Compound  Symmetry  System  Functional  Remark  Result
glassy Bi22.4Nb12.6O65  -  -  ML-r²SCAN+rVV10  a learned potential made the glass  E-modulus 54 GPa
tetragonal Ru4Ir16Co9Sc3  P4/mmm, No. 123  -  ML-r²SCAN  -  modulus of rigidity (G) 142 GPa
monoclinic HfNiY3N5(001) surface  P21, No. 4  -  ML-r²SCAN  -  ionization potential 3.45 eV
rhombohedral Pd3SrSi5  R3m, No. 160  -  ML-r²SCAN  -  predicted VBM–CBM gap 0.00 eV
InP/In0.9375Al0.0625As0.6875P0.3125 heterostructure, strained to InP (001)  -  -  ML-HSE06+SOC  this method failed a lab check  conduction band step from InP to In0.9375Al0.0625As0.6875P0.3125 -0.24 eV
monoclinic Pd8Sn10Al2La4Ca  C2/m, No. 12  -  ML-r²SCAN  -  compression modulus 89 GPa
Cs2ZnSiO4  Pna21  -  ML-r²SCAN  -  modulus of rigidity (G) 21.9 GPa
P4mm PbTiO3(100) on P63/mmc GaSe(0001)  -  -  ML-r²SCAN+rVV10 with HSE06 band edges  -  valence band step from GaSe to PbTiO3 -0.39 eV
crystalline Ni3V on a HfO2 substrate  -  -  ML-r²SCAN  a learned potential made the glass; this method failed a lab check  effective gate work function φ_m,eff 4.29 eV
monoclinic AsS2(12-1) surface  P21, No. 4  -  ML-r²SCAN+rVV10  -  γ_surf 0.26 J/m^2
monoclinic Ta2Hf5N10  C2/m, No. 12  temperature: 300  ML-r²SCAN  -  average LTC at 300 K excluding isotope scattering, from r2SCAN Boltzmann transport calculations 8.5 W/m-K
triclinic Fe2O5Re(001) surface  P-1, No. 2  -  ML-r²SCAN+U  -  ionization potential 5.15 eV
trigonal Ce2As3PH4O12  P-3m1, No. 164  -  ML-r²SCAN  -  formation energy per atom -1.99 eV/atom
tetragonal InAg2La2  P4/mbm, No. 127  -  ML-r²SCAN  -  predicted VBM–CBM gap 0.00 eV
cubic LuRbFr2F6  Fm-3m, No. 225  -  ML-HSE  -  predicted VBM–CBM gap 7.61 eV
tetragonal PbBaLi2Se4  I-42m, No. 121  T/K = 300  ML-r²SCAN+rVV10  -  isotopically pure κ_ph 1.59 W/m-K
tetragonal Ga8Rh  I4/mcm, No. 140  -  ML-r²SCAN  -  formation energy per atom -0.14 eV/atom
MgY on Ge(111)  -  -  ML-r²SCAN with HSE06 band edges  this method failed a lab check  Φ_Bn 0.43 eV
tetragonal Zr5Si2As(112) surface  I4/mcm, No. 140  -  ML-r²SCAN+rVV10  -  γ_surf 2.12 J/m^2
hexagonal AlCsF4  P-62m, No. 189  T/K = 300  ML-r²SCAN  -  isotopically pure κ_ph 2.14 W/m-K
monoclinic PtCoTe4(001) surface  P2/m, No. 10  -  ML-r²SCAN+rVV10  -  electron work function 5.00 eV
hexagonal AlAuNb4C2  P-6m2, No. 187  C–Al antisite pair, charge: 0  ML-r²SCAN  -  energy cost of swapping two nearby atoms 4.41 eV
tetragonal MgRbKTe  I4/mcm, No. 140  -  ML-r²SCAN+rVV10  -  formation energy per atom -0.73 eV/atom
Li3Al4SbS6  R3  -  ML-r²SCAN  -  compression modulus 49.6 GPa